formula & symmetry & theory & predicted E$_g$^dir [eV] \\
\hline
triclinic NbSi$_3$Sn$_3$GeSe$_{12}$ & P$\bar{1}$ & ML-DFT-HSE06 & 1.03 \\
orthorhombic LiRaO$_2$ & Pmmm & ML-r²SCAN+U & 2.21 \\
MgS2 & P-421m & ML-r²SCAN+rVV10 & 2.50 \\
CsRbAgSb & P21/m & ML-r²SCAN+rVV10 & 1.45 \\
orthorhombic KSi$_3$ON$_4$H & Fdd2 & ML-DFT-HSE06 & 5.78 \\
monoclinic Y$_2$MgGeO$_6$ & P2$_1$/c & ML-DFT-HSE06 & 6.60 \\
monoclinic Bi$_3$NbWO$_8$Cl$_4$ & P2$_1$/m & ML-r²SCAN+rVV10 & 2.24 \\
cesium yttrium pyrophosphate & No. 63 & ML-DFT-HSE06 & 6.97 \\
rhombohedral ZnGaPS & R3m & ML-r²SCAN+rVV10 & 2.28 \\
monoclinic Cu$_2$KGa$_5$As$_4$S$_4$ & P2$_1$ & ML-DFT-r2SCAN & 0.49 \\
Gd3Cs2Al3O12 & Ia-3d & ML-r²SCAN+U & 1.45 \\
La2MoOBr5 & I4mm & ML-r²SCAN+U+rVV10 & 2.17 \\
KBe3In3Ag2Cl12 & P-1 & ML-r²SCAN+rVV10 & 3.62 \\
Sr16Ce7V8CO48 & Pmc21 & ML-r²SCAN+U & 1.24 \\
triclinic Cs$_2$MnTcMo$_2$O$_{14}$ & P1 & ML-DFT-HSE06 & 3.00 \\
tetragonal NaAuF$_4$ & I4/mcm & ML-GW (G0W0 from r²SCAN) & 6.11 \\